Neural-network predictions for materials that may not exist (not calculations)

With ML-r2SCAN+rVV10 with HSE06 band edges, we obtain for Fm-3m Pd(110) on R-3m MgAl2Se4(0001) (remark: this method failed a lab check) an n-type Schottky barrier of 0.59 eV.

Calculations on Pt6Si5(001)/CaTa4O11(10-12) with ML-r2SCAN+rVV10 with HSE06 band edges (remark: this method failed a lab check) yield an n-type Schottky barrier of 1.08 eV.

Calculations on Fm-3m TbAs(100) on R-3m Ba3V2O8(01-15) with ML-r2SCAN+rVV10 with HSE06 band edges (remark: this method failed a lab check; 4f levels left out) yield an n-type Schottky barrier of 0.91 eV.

Calculations on monoclinic MoO2(010)/ZrSe2(0001) with ML-r2SCAN+rVV10 with HSE06 band edges (remark: this method failed a lab check) yield an n-type Schottky barrier of 0.69 eV.

Calculations on Cr(110)/GaO2H(100) with ML-r2SCAN+rVV10 with HSE06 band edges (remark: this method failed a lab check) yield an n-type Schottky barrier of 0.77 eV.

Calculations on TaAs2(20-1)/GaAs(110) with ML-r2SCAN+rVV10 with HSE06 band edges (remark: this method failed a lab check) yield an n-type Schottky barrier of 0.63 eV.

Calculations on Ir3Ge7(110)/Ge(100) with ML-r2SCAN+rVV10 with HSE06 band edges (remark: this method failed a lab check) yield an n-type Schottky barrier of 0.71 eV.

Calculations on Pt3Ge(112)/Ag5SbS4(010) with ML-r2SCAN+rVV10 with HSE06 band edges (remark: this method failed a lab check) yield an n-type Schottky barrier of 0.85 eV.

With ML-r2SCAN+rVV10 with HSE06 band edges, we obtain for P42/mnm RuO2(110) on P63/mmc InSe(0001) (remark: this method failed a lab check) an n-type Schottky barrier of 0.68 eV.

With ML-r2SCAN+rVV10 with HSE06 band edges, we obtain for Lu(10-10)/ZnFe2O4(100) (remark: this method failed a lab check) an n-type Schottky barrier of 0.74 eV.

With ML-r2SCAN+rVV10 with HSE06 band edges, we obtain for Rh(100)/ZrTe2(0001) (remark: this method failed a lab check) an n-type Schottky barrier of 0.19 eV.

With ML-r2SCAN+rVV10 with HSE06 band edges, we obtain for SrPd2(110)/CaO(100) (remark: this method failed a lab check) an n-type Schottky barrier of 2.10 eV.

With ML-r2SCAN+rVV10 with HSE06 band edges, we obtain for NbRh3(110)/ZnTiO3(0001) (remark: this method failed a lab check) an n-type Schottky barrier of 1.03 eV.

With ML-r2SCAN+rVV10 with HSE06 band edges, we obtain for P213 RhSi(111) on R-3m KSmS2(10-11) (remark: this method failed a lab check; 4f levels left out) an n-type Schottky barrier of 0.98 eV.

With ML-r2SCAN+rVV10 with HSE06 band edges, we obtain for Ru5Si3(010)/In2Ge2O7(110) (remark: this method failed a lab check) an n-type Schottky barrier of 0.08 eV.

Calculations on Pd(110)/Ag2O(100) with ML-r2SCAN+rVV10 with HSE06 band edges (remark: this method failed a lab check) yield an n-type Schottky barrier of 0.18 eV.

With ML-r2SCAN+rVV10 with HSE06 band edges, we obtain for P-6m2 TaN(10-10) on P63mc CdS(10-10) (remark: this method failed a lab check) an n-type Schottky barrier of 0.97 eV.

With ML-r2SCAN+rVV10 with HSE06 band edges, we obtain for TaB2(0001)/Rb2SnCl6(110) (remark: this method failed a lab check) an n-type Schottky barrier of 0.10 eV.

With ML-r2SCAN+rVV10 with HSE06 band edges, we obtain for TiN(100)/CaTa4O11(10-12) (remark: this method failed a lab check) an n-type Schottky barrier of 0.88 eV.

With ML-r2SCAN+rVV10 with HSE06 band edges, we obtain for Ni3P(100)/InS(010) (remark: this method failed a lab check) an n-type Schottky barrier of 0.89 eV.

Calculations on Pd(111)/HfSiO4(100) with ML-r2SCAN+rVV10 with HSE06 band edges (remark: this method failed a lab check) yield an n-type Schottky barrier of 3.32 eV.

With ML-r2SCAN+rVV10 with HSE06 band edges, we obtain for LaRu2(111)/NbBO4(110) (remark: this method failed a lab check) an n-type Schottky barrier of 0.49 eV.

Calculations on BaNb7O9(001)/MgBr2(0001), lattice match 2 with ML-r2SCAN+rVV10 with HSE06 band edges (remark: this method failed a lab check) yield an n-type Schottky barrier of 0.37 eV.

Calculations on Cu3Sn(001)/Sr2Sn(001) with ML-r2SCAN+rVV10 with HSE06 band edges (remark: this method failed a lab check) yield an n-type Schottky barrier of 0.45 eV.

With ML-r2SCAN+rVV10 with HSE06 band edges, we obtain for Pm-3n V3Sb(100) on F-43m CdS(110) (remark: this method failed a lab check) an n-type Schottky barrier of 0.12 eV.

Calculations on P213 PtAl(100) on P-62m SrAs(10-10) with ML-r2SCAN+rVV10 with HSE06 band edges (remark: this method failed a lab check) yield an n-type Schottky barrier of 0.08 eV.

Calculations on Immm Ti3B4(001) on Fd-3m La2Sn2O7(100) with ML-r2SCAN+rVV10 with HSE06 band edges (remark: this method failed a lab check) yield an n-type Schottky barrier of 0.13 eV.

With ML-r2SCAN+rVV10 with HSE06 band edges, we obtain for Os(0001)/6H SiC(0001)B (remark: this method failed a lab check) an n-type Schottky barrier of 0.99 eV.

Calculations on Ti2AlN(0001)/InSe(0001) [P63/mmc] with ML-r2SCAN+rVV10 with HSE06 band edges (remark: this method failed a lab check) yield an n-type Schottky barrier of 0.68 eV.

Calculations on Na(111)/CaGeN2(100) with ML-r2SCAN+rVV10 with HSE06 band edges (remark: this method failed a lab check) yield an n-type Schottky barrier of 2.22 eV.

Calculations on NbIr(100)/ScTaO4(110) with ML-r2SCAN+rVV10 with HSE06 band edges (remark: this method failed a lab check) yield an n-type Schottky barrier of 1.29 eV.

With ML-r2SCAN+rVV10 with HSE06 band edges, we obtain for HfSi(110)/Cu2GeS3(010) (remark: this method failed a lab check) an n-type Schottky barrier of 0.50 eV.